Machine-learning estimates, not calculations

zircon, ZrSiO4, +1 state of interstitial Ga atoms; surrogate r2SCAN; migration barrier 0.18 eV
rutile SnO2, Pt(i) carrying total charge 0; estimated r2SCAN; kinetic barrier to long-range diffusion 0.81 eV
α-quartz SiO2, Lu_i carrying total charge +1; ML-predicted r2SCAN; activation energy for migration 0.78 eV
InP, Cd in interstitial configuration [0], zinc-blende; surrogate r2SCAN; kinetic barrier to long-range diffusion 0.77 eV
WS2, diffusing Zr interstitials [0], bulk 2H; ML-predicted HSE06; energy barrier for diffusion (excluding formation) 1.46 eV
HfO2 (Pca21), interstitial Si diffusion, polar orthorhombic, charge +2; surrogate r2SCAN; hopping barrier for long-range diffusion 1.78 eV
CdTe (F-43m), Zr(i) carrying total charge 0, zinc-blende; ML-predicted r2SCAN; hopping barrier for long-range diffusion 1.01 eV
BN, La_i in charge state +3, hexagonal; estimated r2SCAN; activation energy for migration 0.87 eV
ZnTe (F-43m), Se migration by the vacancy mechanism, zinc-blende, on Te's site, paired with a vacancy of Te, charge 0; estimated r2SCAN; migration energy 1.97 eV
SiC, Mg_Si + V_Si complex carrying total charge +2, 4H; surrogate HSE06; diffusion barrier 5 eV
MgO (Fm-3m), Cl in interstitial configuration [+1], rock-salt; estimated r2SCAN; activation energy for migration 1.39 eV
ZnSe, -1 state of interstitial As, zinc-blende; ML-estimated HSE06; long-range migration barrier 0.83 eV